Machine-learning estimates, not calculations

InGaAs2 (P-4m2), migration of interstitial Y, ordered zinc-blende, charge +1 / ML-predicted r2SCAN / energy barrier for diffusion (excluding formation): 1.04 eV
zinc-blende GaAs (F-43m), complex of substitutional Hf on the Ga site and the B-on-Ga substitution at nearest-neighbour separation / estimated HSE06 / energy released by the reaction B_Ga(0) + Hf_Ga(+1) → B_Ga–Hf_Ga(+1): 0.03 eV
SiGe, ordered as zinc blende (the real alloy is random), O on Ge's site next to P on Si's site / estimated HSE06 / energy lowering upon pairing, O_Ge(-2) + P_Si(+1) → O_Ge–P_Si(-1): 1.6 eV
monoclinic HfO2, extra F atom between lattice sites immediately neighbouring Mo substituting for Hf / ML-estimated HSE06 (remark: shallow levels aren't counted) / transition level above valence band (-1/-2): 4.7 eV
SiC (F-43m), +4 state of interstitial W, 3C / estimated r2SCAN / energy barrier for diffusion (excluding formation): 2.63 eV
monoclinic ZrO2, B occupying one Zr site as a nearest neighbour of substitutional La on the Zr site / ML-estimated HSE06 (remark: shallow levels aren't counted) / ε(+1/0) − E_V: 0.61 eV
HfZrO4, Se on interstitial sites carrying total charge -2, ordered ferroelectric / ML-r2SCAN / kinetic barrier to long-range diffusion: 1.2 eV
h-BN (P63/mmc), nearest-neighbor pair of an O_N substitution and lithium at a boron site / estimated HSE06 / binding energy of the 0 complex: 3.56 eV
hexagonal La2O3 (P-3m1), substitutional S on the O site and W substituting for La on neighbouring sites / estimated HSE06 / binding energy (positive if they attract) (S_O(0) + W_La(+3) → S_O–W_La(+3)): 1.07 eV
bulk 2H-MoS2, Nb on Mo's site next to Nb on Mo's site / estimated HSE06 / fixed-charge binding energy for Nb_Mo(-1) + Nb_Mo(-1) → Nb_Mo–Nb_Mo(-2): -0.53 eV
HfSiO4 (I41/amd), Fe_Si substitutional defect as a nearest neighbour of Ba substituting for Si / estimated HSE06 / binding energy for Ba_Si(+1) + Fe_Si(+1) → Ba_Si–Fe_Si(+2): 0.49 eV
α-quartz SiO2 (P3221), Be_Si substitution next to a N_O substitution / ML-HSE06 (remark: shallow levels aren't counted) / ε(+1/0) − E_V: 2.08 eV
rhombohedral LaAlO3 (R-3c), Ta_Al-F_i complex / ML-HSE06 / complex binding energy with E_F at mid-gap: 0.7 eV
Si-I, complex of niobium replacing a silicon atom and a sodium interstitial / ML-HSE06 / binding energy of the complex formed via Nb_Si(+1) + Na_i(+1) → Nb_Si–Na_i(+2): -0.16 eV
β-Ga2O3, tellurium atom occupying an oxygen site next to a Ti_Ga substitution / ML-predicted HSE06 / binding energy in the neutral charge state: 0.02 eV
wurtzite GaN, Hf occupying one Ga site adjacent to C substituting for N / estimated HSE06 / binding energy (positive if they attract) (Fermi level at mid-gap): 0.5 eV
MgO, interstitial Na in the +1 charge state, rock-salt / ML-HSE06 / activation energy for migration: 1.05 eV
2H-WSe2 (P63/mmc), complex of C in place of one Se atom and a Sr atom occupying a W site / estimated HSE06 (remark: shallow levels aren't counted) / transition level for +1/0 relative to the VBM: 0.16 eV
InGaZnO4 (P2/m), Lu_Ga substitutional defect and Sc substituting for Ga side by side, an ordered alloy / surrogate HSE06 / binding energy (positive if they attract) (between neutral defects): 0.06 eV
rutile TiO2, nearest-neighbour pair of a vacancy left by a missing O atom and an extra Cr atom between lattice sites / ML-predicted HSE06 / energy released by the reaction v_O(+2) + Cr_i(+3) → v_O–Cr_i(+5): 0.07 eV
wurtzite ZnO, nearest-neighbor pair of a potassium atom at an interstitial site and a Cl_O substitution / ML-HSE06 / neutral complex dissociation energy: -0.46 eV
sinoite (Si2N2O), complex of the silicon vacancy and interstitial beryllium / ML-predicted HSE06 (remark: shallow levels aren't counted) / ε(+2/+1) above the valence band maximum: 0.12 eV
AlAs, Sn on interstitial sites in charge state 0, zinc-blende / ML-estimated HSE06 / migration barrier: 0.97 eV
In2O3, Li_In bound to a nearest-neighbour In vacancy, q = -5, bixbyite / estimated r2SCAN / migration energy: 1.62 eV